Surrogate-model predictions

Crystal, Symmetry, Case, Method, Remark, Result
o-HfO2, Pca21, B_Hf-W_Hf complex, surrogate HSE06, shallow levels aren't counted, thermodynamic +4/+3 level above the valence band 0.18 eV
zinc-blende GaAs, F-43m, first-neighbour pair formed by substitutional Sn on the Ga site and an interstitial Cr atom, ML-predicted HSE06, shallow levels aren't counted, +2/+1 level relative to the VBM 0.61 eV
wurtzite ZnO, P63mc, substitutional Ta on the Zn site as a nearest neighbour of a single Be atom replacing Zn, ML-predicted HSE06, shallow levels aren't counted, +3/+2 charge-state transition energy above the VBM 1.77 eV
α-GaN, -, Sn substituting for Ga next to Cu substituting for Ga, ML-estimated HSE06, shallow levels aren't counted, ε(0/-1) − E_V 1.34 eV
α-Al2O3, -, Hf_Al substitution paired with molybdenum on the aluminum site, ML-HSE06, shallow levels aren't counted, ε(-1/-2) above the valence band maximum 7.27 eV
BN, F-43m, complex of an Al_B substitution and a nickel interstitial, ML-estimated HSE06, shallow levels aren't counted, E(+2/+1) − E_VBM 0.88 eV
Si, -, complex formed by N at a substitutional site and an interstitial vanadium atom, surrogate HSE06 hybrid DFT, shallow levels aren't counted, (+1/0) CTL above the VBM 0.54 eV
aluminium nitride, -, arsenic replacing nitrogen adjacent to an interstitial vanadium atom, ML-HSE06 hybrid DFT, shallow levels aren't counted, trap level E_t − E_v (2+/1+) 2.78 eV
alpha-quartz SiO2, P3221, Cd_Si-Zr_Si pair, estimated HSE06, shallow levels aren't counted, -1/-2 level relative to the VBM 3.2 eV
A-La2O3, -, C on La's site next to F on O's site, ML-HSE06, shallow levels aren't counted, -4/-6 ionization level above the VBM 5.11 eV
4H-SiC, -, Ga_C substitutional defect immediately neighbouring a single O atom replacing C, ML-estimated HSE06, shallow levels aren't counted, transition level above valence band (+1/0) 2.44 eV
cubic Sc2O3, Ia-3, complex of Be substituting for Sc and a vacant Sc site, ML-predicted HSE06, shallow levels aren't counted, location of ε(0/-1) above the valence band edge 1.6 eV
rutile GeO2, -, Ga on Ge's site next to Lu on Ge's site, ML-HSE06, shallow levels aren't counted, thermodynamic charge transition level (-1/-2) from the valence band 1.21 eV
beta-Ga2O3, -, nearest-neighbor pair of interstitial manganese and carbon substituting for oxygen, ML-predicted HSE06, shallow levels aren't counted, E(+7/+6) − E_VBM 0.76 eV
β-Si3N4, P63/m, Na_Si-Ta_Si pair, estimated HSE06, shallow levels aren't counted, transition level above valence band (+1/0) 0.45 eV
α-BeO, -, W on the Be sublattice and the Be-on-O substitution side by side, ML-HSE06, shallow levels aren't counted, location of ε(+4/+2) above the valence band edge 1.72 eV
zinc-blende ZnTe, -, interstitial iron beside indium substituting for zinc, ML-HSE06, shallow levels aren't counted, transition level above valence band (+2/+1) 0.53 eV
C, Fd-3m, Sc occupying one C site adjacent to a single As atom replacing C, ML-estimated HSE06, shallow levels aren't counted, E(+2/+1) − E_VBM 0.87 eV
"crystalline InGaZnO4, with Ga and Zn ordered in rows", -, Te_O-K_i complex, surrogate HSE06, shallow levels aren't counted, ε(+5/+3) above the valence band maximum 0.11 eV
HfZrO4, Pc, "Al substituting for Zr paired with Be in place of one Zr atom, an ordered alloy", estimated HSE06, shallow levels aren't counted, transition level above valence band (+1/0) 0.82 eV